| formula | method | remark | W_sep [J/m2] |
|---|---|---|---|
| LaRh (010) on a beryllium sulfide (110) substrate | ML-r²SCAN+rVV10 | this method failed a lab check | 0.87 |